# Output of a DFT surrogate for possibly hypothetical materials (not first-principles results)

ML-r2SCAN on a learned potential's paths run on tantalum disilicide (Fddd), Si hopping between interstitial positions, path: the easiest finished: activation energy for migration = 0.38 eV
ML-r2SCAN on a learned potential's paths run on LaYAu (Pnma), Au migration by the vacancy mechanism, path: the easiest finished: activation energy for migration = 1.73 eV
ML-r2SCAN+U+rVV10 on a learned potential's paths run on ordered Cs1.5K0.5CoAgCl6 (C2/m), Cl diffusion via vacancies, ion charge: -1, path: the easiest finished: activation energy for migration = 0.55 eV
ML-r2SCAN on a learned potential's paths run on zinc diarsenide (C2/c), Zn diffusion via vacancies, path: the easiest finished: activation energy for migration = 1.19 eV
ML-r2SCAN on a learned potential's paths run on La5Nb2O12 (C2/m), La hopping between interstitial positions, ion charge: 3, path: the easiest finished: activation energy for migration = 2.02 eV
ML-r2SCAN+rVV10 on a learned potential's paths run on Zr3Ta4MoO16 (R-3), O migration by the vacancy mechanism, charge: -2, path: the easiest finished: activation energy for migration = 1.29 eV
ML-r2SCAN+rVV10 on a learned potential's paths run on YSc2S3 (P-3m1), S migration by the interstitial mechanism, path: the easiest finished: activation energy for migration = 0.60 eV
ML-r2SCAN on a learned potential's paths run on LaY2GaTe2 (P-3m1), Y hopping between interstitial positions, path: the easiest finished: activation energy for migration = 1.14 eV
ML-HSE06 on a learned potential's paths run on alpha-Li2ZnGeS4, Zn diffusion via vacancies, ion charge: 2, path: the easiest finished: activation energy for migration = 0.95 eV
ML-HSE06 on a learned potential's paths run on Zn8Se7S (F-43m), Zn migration by the vacancy mechanism, charge: 2, path: the easiest finished: activation energy for migration = 1.19 eV
ML-HSE06 on a learned potential's paths run on cerium(IV) oxide (Pbca), O diffusion via vacancies, ion charge: -2, path: the easiest finished: activation energy for migration = 0.51 eV
ML-r2SCAN on a learned potential's paths run on TbRhSb (Pnma), Tb migration by the vacancy mechanism, path: the easiest finished: activation energy for migration = 2.30 eV
ML-r2SCAN on a learned potential's paths run on Zn2CdSiSe2S2 (C2), Zn hopping between interstitial positions, ion charge: 1, path: the easiest finished: activation energy for migration = 0.51 eV
ML-HSE06 on a learned potential's paths run on ScB3O6 (C2), Sc diffusion via vacancies, ion charge: 2, path: the easiest finished: activation energy for migration = 2.01 eV
ML-r2SCAN on a learned potential's paths run on ZnS2 (P42/mnm), S migration by the interstitial mechanism, charge: -1, path: the easiest finished: activation energy for migration = 0.40 eV
ML-HSE06 on a learned potential's paths run on B3InAs4 (P-43m), In hopping between interstitial positions, ion charge: 3, path: the easiest finished: activation energy for migration = 0.71 eV
ML-r2SCAN on a learned potential's paths run on POBr (P-1), O diffusion via vacancies, ion charge: -2, path: the easiest finished: activation energy for migration = 0.61 eV
ML-r2SCAN on a learned potential's paths run on GeTiO4 (P-1), O diffusion via vacancies, ion charge: -2, path: the easiest finished: activation energy for migration = 0.91 eV
ML-r2SCAN on a learned potential's paths run on CaPdAs (P6_3/mmc), As hopping between interstitial positions, path: the easiest finished: activation energy for migration = 0.48 eV
ML-HSE06 on a learned potential's paths run on FeAlO3 (Pnma), O diffusion via vacancies, ion charge: -2, path: the easiest finished: activation energy for migration = 1.02 eV
ML-r2SCAN on a learned potential's paths run on Mn2Si9Ge16 (I-42d), Mn diffusion via vacancies, ion charge: 2, path: the easiest finished: activation energy for migration = 1.72 eV
ML-r2SCAN+rVV10 on a learned potential's paths run on AgZnGaO3 (Cm), Ag diffusion via vacancies, ion charge: 1, path: the easiest finished: activation energy for migration = 0.40 eV
ML-r2SCAN on a learned potential's paths run on Ca2Ni3O5 (Cmmm), O migration by the interstitial mechanism, charge: -2, path: the easiest finished: activation energy for migration = 1.24 eV
ML-HSE06 on a learned potential's paths run on GeOCl2 (Pnna), Ge diffusion via vacancies, ion charge: 1, path: the easiest finished: activation energy for migration = 1.04 eV